A fitted model's guesses for known or invented materials (not calculations):

compound & symmetry & system & functional & result \\
\hline
LaTe₂(100) surface & P4/nmm & - & ML-r2SCAN+rVV10 & work function 4.65 eV \\
Sn₂AlCuP₄ & Pc & for T = 300 K & ML-DFT-r2SCAN & isotopically pure lattice thermal conductivity 23.9 W/(m K) \\
Cd₅Sc₆ & Immm & - & ML-DFT-r2SCAN & predicted band gap 0.00 eV \\
Al₅GaBe₂ & Pbam & - & ML-DFT-r2SCAN & bulk modulus 94 GPa \\